# Neural-network predictions (not first-principles results)

## orthorhombic B6Cr2Mg (Immm)
ML-r2SCAN results
room-temperature resistivity: 29.4 micro-ohm cm

## potassium (110) on top of dinickel silicide (210)
ML-r²SCAN+rVV10 results
remark: this method failed a lab check
work of separation (WoS): 1.30 J m⁻²

## monolayer WSi2N4 on PtTe2
ML-r²SCAN+rVV10 results
work per unit area to rigidly separate the interface: 0.28 J m⁻²

## CuTe on Si(001), with segregated Ca
ML-r²SCAN with HSE06 band edges results
remark: this method failed a lab check
φBn: 0.24 eV

## amorphous Sn0.74Hf0.22Zn0.04O1.96
ML-r²SCAN with HSE06's shift results
remark: a learned potential made the glass; this method failed a lab check
estimated Tauc gap energy ET: 2.82 eV

## monoclinic Al3O5Zn (C2/c)
ML-r2SCAN results
estimated bandgap: 0.04 eV

## cubic OsPt2Sb (1 1 1) surface (Fm-3m)
an ML model of the study of adsorption in HSE06+D4 (starting from r²SCAN+rVV10's structures) results
sulfur adsorption energy E_ads at the HSE06-D4 level: -1.35 eV

## hexagonal Al2Hf6P (P-62m)
ML-r2SCAN results
formation energy from the elements: -0.57 eV atom⁻¹

## cubic ruthenium diselenide (Pa-3)
ML-r2SCAN results
electronic dielectric constant: 16.0

## amorphous Al0.96Zr0.04O1.52
ML-r²SCAN+rVV10 results
remark: a learned potential made the glass
energy of formation from the elements: -3.24 eV atom⁻¹

## CaNiAs2 (Amm2), neutral Ni vacancy, Ni-rich
ML-r2SCAN results
E_form: 0.78 eV

## hexagonal PbRu3 (30-31) surface (P63/mmc)
ML-r2SCAN results
work function φ: 4.33 eV